Estimates from a network trained on simulations for possibly hypothetical materials (not first-principles results):

ML-r²SCAN+rVV10 gives 84Nb$_2$O$_5$–16Ta$_2$O$_5$ glass (mol%) (remark: a learned potential made the glass) a Young modulus of 68 GPa. ML-DFT-r2SCAN predicts that glassy Ti$_{72}$Ca$_{12}$Mg$_6$Cu$_{10}$ (remark: a learned potential made the glass; the modulus is about 15% above a fully relaxed glass's) has a Young modulus of 63 GPa. ML-r²SCAN+rVV10 predicts that B$_{0.45}$Al$_{0.35}$Ta$_{0.2}$O$_{0.73}$N$_{0.647}$ glass (remark: a learned potential made the glass) has a Young modulus of 127 GPa. ML-DFT-r2SCAN gives glassy Fe$_{67}$Zr$_{26}$Ba$_7$ (remark: a learned potential made the glass; the modulus is about 15% above a fully relaxed glass's) a Young modulus of 77 GPa. ML-r²SCAN+rVV10 predicts that Ge$_{26}$Sb$_{21}$Se$_{53}$ glass (remark: a learned potential made the glass) has a Young modulus of 23.0 GPa. ML-DFT-r2SCAN gives glassy Zr$_{38}$Al$_{31}$Ti$_{31}$ (remark: a learned potential made the glass; the modulus is about 15% above a fully relaxed glass's) a Young modulus of 103 GPa. ML-r²SCAN+rVV10 predicts that 32.5Al$_2$O$_3$–41.1SiO$_2$–26.5SrO glass (mol%) (remark: a learned potential made the glass) has a Young modulus of 83 GPa. ML-DFT-r2SCAN predicts that amorphous Fe29P32Co39 (remark: a learned potential made the glass; the modulus is about 15% above a fully relaxed glass's) has a Young modulus of 168 GPa. ML-r²SCAN+rVV10 predicts that La$_{0.53}$Al$_{0.47}$O$_{1.186}$N$_{0.209}$ glass (remark: a learned potential made the glass) has a Young modulus of 94 GPa. ML-r²SCAN+rVV10 predicts that Ga$_{31}$In$_7$Se$_{62}$ glass (remark: a learned potential made the glass) has a Young modulus of 33.9 GPa. ML-r²SCAN+rVV10 predicts that As$_{25}$Ga$_4$Se$_{71}$ glass (remark: a learned potential made the glass) has a Young modulus of 14.8 GPa. ML-r²SCAN+rVV10 gives Sr$_{0.71}$Al$_{0.29}$O$_{0.584}$N$_{0.374}$ glass (remark: a learned potential made the glass) a Young modulus of 66 GPa. ML-r²SCAN+rVV10 predicts that Ti$_{54}$H$_{32}$Si$_{14}$ glass (density 1.892 g/cm³) (remark: a learned potential made the glass) has a Young modulus of 115 GPa. ML-r²SCAN+rVV10 gives amorphous Ta68H27Al5 at 1.951 g/cm³ (remark: a learned potential made the glass) a Young modulus of 154 GPa. ML-DFT-r2SCAN predicts that amorphous Co71Si12B17 (remark: a learned potential made the glass; the modulus is about 15% above a fully relaxed glass's) has a Young modulus of 183 GPa. ML-r²SCAN+rVV10 predicts that amorphous Si47Na28K25 oxide (remark: a learned potential made the glass) has a Young modulus of 40.3 GPa. ML-r²SCAN+rVV10 gives Sb$_{24}$Ge$_7$Te$_{69}$ glass (remark: a learned potential made the glass) a Young modulus of 21.0 GPa. ML-DFT-r2SCAN gives glassy Co$_{69}$Zr$_{10}$Ni$_{18}$Si$_3$ (remark: a learned potential made the glass; the modulus is about 15% above a fully relaxed glass's) a Young modulus of 145 GPa. ML-DFT-r2SCAN predicts that W$_{58}$B$_{25}$Si$_{17}$ glass (remark: a learned potential made the glass; the modulus is about 15% above a fully relaxed glass's) has a Young modulus of 260 GPa. ML-r²SCAN+rVV10 predicts that Ge$_{16}$Te$_{46}$Se$_{38}$ glass (remark: a learned potential made the glass) has a Young modulus of 16.7 GPa. ML-r²SCAN+rVV10 predicts that Si$_{0.83}$B$_{0.17}$O$_{1.417}$N$_{0.332}$ glass (remark: a learned potential made the glass) has a Young modulus of 81 GPa. ML-DFT-r2SCAN gives W$_{58}$Mo$_{37}$N$_5$ glass (remark: a learned potential made the glass; the modulus is about 15% above a fully relaxed glass's) a Young modulus of 211 GPa. ML-r²SCAN+rVV10 predicts that amorphous Ti55Lu25Si20 oxide (remark: a learned potential made the glass) has a Young modulus of 106 GPa. ML-r²SCAN+rVV10 predicts that amorphous Sb29Ti21Se34Te16 (remark: a learned potential made the glass) has a Young modulus of 31.2 GPa. ML-r²SCAN+rVV10 gives amorphous Hf76Zr18Sc6 oxide (remark: a learned potential made the glass) a Young modulus of 149 GPa. ML-r²SCAN+rVV10 predicts that 67SnO$_2$–13.6In$_2$O$_3$–13.6SiO$_2$–5.7ZnO glass (mol%) (remark: a learned potential made the glass) has a Young modulus of 114 GPa. ML-r²SCAN+rVV10 predicts that Ti$_{60}$N$_{29}$H$_{11}$ glass (density 2.048 g/cm³) (remark: a learned potential made the glass) has a Young modulus of 168 GPa. ML-r²SCAN+rVV10 gives amorphous C46H33Si21 at 1.958 g/cm³ (remark: a learned potential made the glass) a Young modulus of 116 GPa. ML-r²SCAN+rVV10 gives C$_{75}$H$_{25}$ glass (density 2.528 g/cm³) (remark: a learned potential made the glass) a Young modulus of 409 GPa. ML-r²SCAN+rVV10 gives Cu$_{68}$P$_{12}$H$_{14}$O$_6$ glass (density 3.394 g/cm³) (remark: a learned potential made the glass) a Young modulus of 263 GPa. ML-r²SCAN+rVV10 gives B$_{82}$H$_{14}$Si$_4$ glass (density 2.085 g/cm³) (remark: a learned potential made the glass) a Young modulus of 241 GPa. ML-r²SCAN+rVV10 gives Sb$_{40}$Ge$_{17}$Fe$_{43}$ glass (remark: a learned potential made the glass) a Young modulus of 58 GPa.